Q: What does ML-r²SCAN with hybrid band edges give for amorphous Ga0.8Ti0.2O1.16N0.29 on Ge (remark: a learned potential made the glass; this method failed a lab check)?
A: The ΔEc (Ga0.8Ti0.2O1.16N0.29 minus Ge) is 0.9 eV.

Q: What does ML-r²SCAN with hybrid band edges give for amorphous GaLuO3 on GaN (remark: a learned potential made the glass; this method failed a lab check)?
A: The ΔEc (GaLuO3 minus GaN) is 0.9 eV.

Q: What does ML-r²SCAN with hybrid band edges give for amorphous Nb0.8Ge0.2O1.89N0.21 on 4H-SiC (remark: a learned potential made the glass; this method failed a lab check)?
A: The ΔEc (Nb0.8Ge0.2O1.89N0.21 minus 4H-SiC) is -0.2 eV.

Q: What does ML-r²SCAN with hybrid band edges give for the gallium nitride/a-Be2Y2O5 interface (remark: a learned potential made the glass; this method failed a lab check)?
A: The ΔEc (Be2Y2O5 minus GaN) is 1.9 eV.

Q: What does ML-r²SCAN with hybrid band edges give for the 4H-SiC/a-La0.9Ca0.1O1.45 interface (remark: a learned potential made the glass; this method failed a lab check)?
A: The ΔEc (La0.9Ca0.1O1.45 minus 4H-SiC) is -0.1 eV.

Task: estimate the ML-r²SCAN with hybrid band edges result for amorphous Sr0.9Zr0.1O2 on monolayer MoSe2 (remark: a learned potential made the glass; this method failed a lab check).
Answer: ΔEc (Sr0.9Zr0.1O2 minus MoSe2) 3.1 eV

Q: What does ML-r²SCAN with hybrid band edges give for the 1L-MoS2/a-Al0.7Nb0.3O1.8 interface (remark: a learned potential made the glass; this method failed a lab check)?
A: The ΔEc (Al0.7Nb0.3O1.8 minus MoS2) is 1.3 eV.

Task: estimate the ML-r²SCAN with hybrid band edges result for the germanium/a-Si0.8Lu0.2O1.9 interface (remark: a learned potential made the glass; this method failed a lab check).
Answer: ΔEc (Si0.8Lu0.2O1.9 minus Ge) 4.0 eV